{"compound": "Ba2Ge2P2Pd3Pt3", "space_group": "P4/mmm", "system": "(113) surface", "method": "ML-r²SCAN", "work function [eV]": 3.62}
{"compound": "Ti₂In₅/Ge(100)", "method": "ML-r²SCAN", "interface energy [J/m²]": 0.75}
{"compound": "Ga₃PbTe₄", "space_group": "C2/m, No. 12", "system": "(112̄) slab, from the bulk band edges", "method": "ML-r²SCAN+rVV10", "ionization energy [eV]": 4.99}
{"compound": "amorphous Co54H46 at 1.988 g/cm³", "method": "ML-r²SCAN+rVV10", "remark": "a learned potential made the glass", "formation energy [eV/atom]": 0.20}